Output of a DFT surrogate (not simulated directly).

When amorphous Te-Ga-S (8 at.% Ga and 8 at.% S, balance Te) is calculated with ML-r²SCAN+rVV10 (remark: a learned potential made the glass), the mass density is 5.5 g/cm^3.
When the monolayer MoTe$_2$/Au(110) interface is calculated with ML-r²SCAN+rVV10, the energy per unit area to separate the interface into unrelaxed slabs is 0.9 J m-2.
When AgCuBeSiS4 [I-4] is calculated with ML-HSE06+D3, the predicted energy band gap is 3.2 eV.
When tetragonal Ag$_2$ZnF$_8$ [P4/mcc, no. 124] is calculated with ML-r²SCAN, the elastic shear modulus is 21 GPa.
We ran ML-r²SCAN on Ga and Rh on each other's sites in RhGa [I41/a] (charge: 0) and found that its defect formation energy E$_{form}$ of a closely spaced antisite pair is 2.7 eV.
We ran ML-r²SCAN on Cu in dilute solid solution in bcc Sr and found that its dissolution energy from the elemental solute is 0.9 eV.
When tetragonal Bi$_2$CuO$_4$(100) surface [I4cm, no. 108] (from the bulk band edges) is calculated with ML-r²SCAN, the ionization energy is 5.0 eV.
We ran ML-HSE06 on amorphous strontium scandium silicon oxide (Sc/(Sr+Sc+Si) = 0.24, Si/(Sr+Sc+Si) = 0.19) (remark: a learned potential made the glass) and found that its predicted bandgap energy with band tails included is 4.7 eV.
We ran ML-r²SCAN on Ca2IrSi3 [Fmmm] and found that its elastic shear modulus is 45 GPa.
When amorphous Te-Bi-Ag (34 at.% Bi and 12 at.% Ag, balance Te) is calculated with ML-r²SCAN+rVV10 (remark: a learned potential made the glass), the mass density is 7.0 g/cm^3.
We ran ML-r²SCAN on the (113) surface of Hf4CoAg [P4/mmm] and found that its γ$_{surf}$ is 2.0 J m-2.
When Hg-doped Ru at 800 K is calculated with ML-r²SCAN, the GB segregation free energy is -0.9 eV.
When a neutral Zn vacancy in Sc2Zn6Si3 [P-62m] (Zn-rich) is calculated with ML-r²SCAN, the energy of formation is 0.2 eV.
When a V$_{O}^{0}$ center in orthorhombic Sr$_2$La$_2$O$_5$ [Cmce, no. 64] (O-rich conditions) is calculated with ML-HSE06, the energy of formation is 6.4 eV.
We ran ML-r²SCAN+rVV10 on monolayer α-In2Se3 (octahedral In down) on Pd(111) and found that its energy per unit area to separate the interface into unrelaxed slabs is 1.6 J m-2.
We ran ML-r²SCAN on Y5SbO6 [Immm] and found that its ΔE$_f$ is -3.3 eV atom⁻¹.
We ran ML-r²SCAN with HSE06 band edges on a C$_{N}$ center in hexagonal Ge$_3$N$_4$ [P6$_3$/m, no. 176] (remark: further charges may be stable) and found that its acceptor ionization energy (-/0) is 2.0 eV.
When Cu5FeSc5MoO13 [P3m1] is calculated with ML-r²SCAN+U, the ΔE$_f$ is -2.5 eV atom⁻¹.
We ran ML-r²SCAN on rhombohedral CaCrP [R-3m, no. 166] and found that its bulk modulus K is 54 GPa.
We ran ML-HSE06 with spin–orbit coupling on the InAlN (31.25% In)/AlGaN (6.25% Al) interface, strained to GaN (0001) (remark: this method failed a lab check) and found that its valence band lineup (In$_{0.3125}$Al$_{0.6875}$N measured from Al$_{0.0625}$Ga$_{0.9375}$N) is 0.1 eV.
When orthorhombic LaRhCu$_4$(010) surface [Cmmm, no. 65] is calculated with ML-r²SCAN, the WF is 3.0 eV.
When triclinic Zn$_4$ScO$_5$(111) surface [P-1, no. 2] is calculated with ML-r²SCAN+U, the γ$_{surf}$ is 0.9 J m-2.
When hexagonal Zr$_{15}$Nb$_{15}$Si$_{16}$Sn$_{16}$Pt$_2$ [P-6, no. 174] is calculated with ML-r²SCAN, the bulk modulus K is 139 GPa.
We ran ML-r²SCAN on a crystalline Ta$_3$Lu gate on a-HfO$_2$ (remark: a learned potential made the glass; this method failed a lab check) and found that its WF_eff is 3.6 eV.